These notes report only estimates from a machine-learned model of what the named methods would give, not calculations or measurements. Some random noise has been added.

According to ML-r²SCAN, the energy of segregation (dopant at the optimal interface site minus dopant in the semiconductor) for beryllium occupying one Si site at an interface site in the VN/Si(110) stack (remark: an idealized interface) equals -2.5 eV.
For an extra gold atom between lattice sites at the interface between a-La₀.₈Si₀.₂O₁.₆ and Si(100) (remark: an idealized interface; a learned potential made the glass), the dopant segregation energy at the ML-r²SCAN level of theory is -0.7 eV.
Question: For one vanadium atom in an interstitial position at the buried interface of a-SiO₂-covered Si(100) (remark: an idealized interface; a learned potential made the glass), what is the interface segregation energy (referenced to the dopant inside the semiconductor, negative if the best interface site attracts it) in ML-r²SCAN? Answer: 0.4 eV.
For an interstitial carbon atom at the interface of HfGe₂ (C49) on Si(110) (remark: an idealized interface), the ML-r²SCAN dopant segregation energy (best interface site relative to the semiconductor interior, negative if the interface is preferred) is -2.3 eV.
[ML-r²SCAN] The bulk-to-interface segregation energy for germanium on the Si sublattice at an interface site in the BeAu (relaxed from COD 1510595)/Si(100) stack (remark: an idealized interface) is -0.6 eV.
We report the ML-r²SCAN segregation energy (dopant energy at the best interface site minus that inside the semiconductor) for an interface between Ni₃Sb and Si(100) containing the Pd_i defect (remark: an idealized interface) as about -1.7 eV.
Applied to interstitial platinum at the Hf₄CuSi₄/Si(110) interface (remark: an idealized interface), ML-r²SCAN gives the segregation energy (minimum dopant energy over interface sites minus its energy within the semiconductor) as -2.8 eV.
Going by ML-r²SCAN, the segregation energy (energy change on moving the dopant from inside the semiconductor to its most stable interface site) for substitutional carbon on the Ge site sitting between the Ca₅Si₃ film and the Ge(111) surface (remark: an idealized interface) should be about -0.30 eV.
This section concerns the Li_i defect placed at the HfMo₂ (relaxed from COD 1522747)-on-Si(110) interface (remark: an idealized interface), whose segregation energy (energy change on moving the dopant from inside the semiconductor to its most stable interface site) in ML-r²SCAN is -0.7 eV.
For a system consisting of the C_i defect placed at the Ir₂Si (Co2Si type)-on-Ge(111) interface (remark: an idealized interface), the ML-r²SCAN dopant segregation energy (positive if the dopant prefers the semiconductor interior to every interface site) is -2.1 eV.
If you need the segregation energy (negative when the best interface site is more stable than a site inside the semiconductor) for tin substituting for Si at the boundary between Si(100) and a film of Os (remark: an idealized interface), ML-r²SCAN gives about -0.97 eV.
Within ML-r²SCAN, the minimum segregation energy (interface minus semiconductor interior, at the most favourable site) for a substitutional gallium atom placed at the ZrSi-on-Si(110) interface (remark: an idealized interface) comes to -0.93 eV.
The ML-r²SCAN data give the interface segregation energy (referenced to the dopant inside the semiconductor, negative if the best interface site attracts it) for the Te_Ge substitutional defect at the interface of Ge(111) with an overlayer of PdGe (remark: an idealized interface) as -2.53 eV.
This section concerns phosphorus occupying one Si site at the junction of Y₂Au and Si(100) (remark: an idealized interface), whose minimum segregation energy (interface minus semiconductor interior, at the most favourable site) in ML-r²SCAN is -1.3 eV.
Note that the ML-r²SCAN interface segregation energy (referenced to the dopant inside the semiconductor, negative if the best interface site attracts it) for a single ruthenium interstitial at the interface between VSi₂ (CrSi2 type) and SiGe(100) (remark: an idealized interface) is about -2.38 eV.
At the ML-r²SCAN level, the energy of segregation (dopant at the optimal interface site minus dopant in the semiconductor) for substitutional magnesium on the Si site at the interface that Si(100) forms with a-Ba₀.₈La₀.₂O₁.₁ (remark: an idealized interface; a learned potential made the glass) is -2.6 eV.
